## junction between Ga0.375In0.625Sb and AlSb0.75As0.25 on GaAs(110)
ML-HSE06+SOC results
remark: this method failed a lab check
valence-band offset (In0.625Ga0.375Sb minus AlAs0.25Sb0.75): 0.9 eV

## CsNaTe (cesium sodium telluride) (P4/nmm, tetragonal), I at the Te position (I_Te)
ML-DD-RSH-CAM results
remark: further charges may be stable
(0/+) thermodynamic transition level above the valence band edge: 3.6 eV

## Fe3Cu4SbO10 (R3, rhombohedral)
ML-r2SCAN+U results
effective hole mass: 7 m0

## Ag3PO4 (Pmn2_1, orthorhombic)
ML-HSE06 results
predicted VBM–CBM gap: 1.8 eV